ML-r2SCAN with HSE06 band edges gives a N dopant on an O site (N_O) in O₅SSn₂ [P4̄2₁c] (in the growth that favours it most) (remark: further charges may be stable) a defect formation energy at mid-gap of 1.98 eV.

ML-r2SCAN with HSE06 band edges gives a La dopant on a Ca site (La_Ca) in Ca₂FN [Fd3̄m] (in the growth that favours it most) (remark: further charges may be stable) a defect formation energy at mid-gap of -0.21 eV.

ML-r2SCAN+rVV10 with HSE06 band edges gives a Cl dopant on an O site (Cl_O) in Al₂O₁₁Si₄ [P1̄] (in the growth that favours it most) (remark: further charges may be stable) a defect formation energy at mid-gap of 1.17 eV.

ML-r2SCAN+rVV10 with HSE06 band edges gives Ag on Be's site in Cd3BeS4 [P-43m] (in the growth that favours it most) (remark: further charges may be stable) a defect formation energy at mid-gap of 0.42 eV.

an ML model of the study of a defect (r2SCAN, against HSE06's band edges) gives interstitial H in Re2RhPb3I3O12 [Pmn21] (remark: further charges may be stable) a defect formation energy at mid-gap under the most favorable growth conditions of 0.65 eV.

ML-r2SCAN with HSE06 band edges gives interstitial H in Ag2Ta4O11 [R-3c] (in the growth that favours it most) (remark: further charges may be stable) a defect formation energy at mid-gap of 0.74 eV.

ML-r2SCAN+rVV10 with HSE06 band edges gives Te on Se's site in AgGaTeSe [Cc] (in the growth that favours it most) (remark: further charges may be stable) a defect formation energy at mid-gap of 0.00 eV.

an ML model of the study of a defect (r2SCAN, against HSE06's band edges) gives Ni on Al's site in Al4SiCN4 [R3m] (remark: further charges may be stable) a defect formation energy at mid-gap under the most favorable growth conditions of 3.65 eV.

ML-r2SCAN with HSE06 band edges predicts that Pr on O's site in Pr4O4(PO4)Cl [Pmn21] (in the growth that favours it most) (remark: further charges may be stable) has a defect formation energy at mid-gap of 3.30 eV.

ML-r2SCAN with HSE06 band edges predicts that a P dopant on a S site (P_S) in AuCuS [Pnma] (in the growth that favours it most) (remark: further charges may be stable) has a defect formation energy at mid-gap of 1.16 eV.

an ML model of the study of a defect (r2SCAN+rVV10, against HSE06's band edges) gives interstitial Fe in BiSbTe3 [R3m] (remark: further charges may be stable) a defect formation energy at mid-gap under the most favorable growth conditions of 1.34 eV.

ML-r2SCAN with HSE06 band edges gives interstitial S in Na7SbS6 [P213] (in the growth that favours it most) (remark: further charges may be stable) a defect formation energy at mid-gap of 0.98 eV.

ML-r2SCAN with HSE06 band edges predicts that V on Nb's site in LuNbO4 [C2/c] (in the growth that favours it most) (remark: further charges may be stable) has a defect formation energy at mid-gap of -0.01 eV.

ML-r2SCAN+rVV10 with HSE06 band edges gives a vacancy on the Ca sublattice (V_Ca) in As₄Ba₂CaIn₂ [C2/m] (in the growth that favours it most) (remark: further charges may be stable) a defect formation energy at mid-gap of 1.62 eV.

an ML model of the study of a defect (r2SCAN+rVV10, against HSE06's band edges) predicts that the H interstitial (Hᵢ) in Be₇HgTe₈ [Pm] (remark: further charges may be stable) has a defect formation energy at mid-gap under the most favorable growth conditions of 1.36 eV.

ML-r2SCAN with HSE06 band edges gives a vacancy on the N sublattice (V_N) in ordered Ga₀.₂₅Al₀.₇₅N [P4̄3m] (in the growth that favours it most) (remark: further charges may be stable) a defect formation energy at mid-gap of 2.94 eV.

an ML model of the study of a defect (r2SCAN, against HSE06's band edges) predicts that the As interstitial (Asᵢ) in Mg₅O₆Zn [C2/m] (remark: further charges may be stable) has a defect formation energy at mid-gap under the most favorable growth conditions of 8.37 eV.

ML-r2SCAN with HSE06 band edges gives interstitial O in LaVO4 [I41/amd] (in the growth that favours it most) (remark: further charges may be stable) a defect formation energy at mid-gap of 2.30 eV.

ML-r2SCAN with HSE06 band edges gives a Cl dopant on an O site (Cl_O) in Nb₂O₅ [C2/c] (in the growth that favours it most) (remark: further charges may be stable) a defect formation energy at mid-gap of 0.25 eV.

ML-r2SCAN+rVV10 with HSE06 band edges gives a Cl dopant on a S site (Cl_S) in MoS₂ [P6₃/mmc] (in the growth that favours it most) (remark: further charges may be stable) a defect formation energy at mid-gap of 0.99 eV.

ML-r2SCAN with HSE06 band edges predicts that a Cl dopant on an O site (Cl_O) in cubic O₈W₂Zr [P2₁3] (in the growth that favours it most) (remark: further charges may be stable) has a defect formation energy at mid-gap of -0.09 eV.

ML-r2SCAN+rVV10 with HSE06 band edges predicts that Se on Ge's site in K2GeSe3 [P21/c] (in the growth that favours it most) (remark: further charges may be stable) has a defect formation energy at mid-gap of 1.07 eV.

ML-r2SCAN with HSE06 band edges gives a N dopant on an O site (N_O) in Cd₂Na₁₄O₉ [P3̄] (in the growth that favours it most) (remark: further charges may be stable) a defect formation energy at mid-gap of 3.19 eV.

ML-r2SCAN+rVV10 with HSE06 band edges gives a vacancy on the Ca sublattice (V_Ca) in Ca₂N₄SbSc [P2/c] (in the growth that favours it most) (remark: further charges may be stable) a defect formation energy at mid-gap of 2.17 eV.

ML-r2SCAN with HSE06 band edges gives a Se dopant on a N site (Se_N) in Al₃NO₃ [R3̄m] (in the growth that favours it most) (remark: further charges may be stable) a defect formation energy at mid-gap of 2.95 eV.

ML-r2SCAN with HSE06 band edges predicts that a F dopant on an O site (F_O) in Ca₂Ge₂O₁₀RhSn [P2₁/c] (in the growth that favours it most) (remark: further charges may be stable) has a defect formation energy at mid-gap of 0.48 eV.

ML-r2SCAN with HSE06 band edges predicts that Y on Ca's site in CaSi7P10 [P1] (in the growth that favours it most) (remark: further charges may be stable) has a defect formation energy at mid-gap of 0.38 eV.

ML-r2SCAN with HSE06 band edges gives a Sb dopant on an O site (Sb_O) in scheelite GeO₄Zr (in the growth that favours it most) (remark: further charges may be stable) a defect formation energy at mid-gap of 5.45 eV.

ML-r2SCAN+rVV10 with HSE06 band edges gives an I dopant on a S site (I_S) in Ca₂Li₃NpS₆ [C2/m] (in the growth that favours it most) (remark: further charges may be stable) a defect formation energy at mid-gap of 0.78 eV.

ML-r2SCAN with HSE06 band edges predicts that a Li dopant on a Ca site (Li_Ca) in Ca₆HfO₈ [Fm3̄m] (in the growth that favours it most) (remark: further charges may be stable) has a defect formation energy at mid-gap of -0.05 eV.

ML-r2SCAN with HSE06 band edges predicts that a La dopant on a Sr site (La_Sr) in SnSr₂ [Pnma] (in the growth that favours it most) (remark: further charges may be stable) has a defect formation energy at mid-gap of -0.07 eV.

ML-r2SCAN with HSE06 band edges gives a Sb dopant on a Ge site (Sb_Ge) in GeSr₂ [Pnma] (in the growth that favours it most) (remark: further charges may be stable) a defect formation energy at mid-gap of -0.07 eV.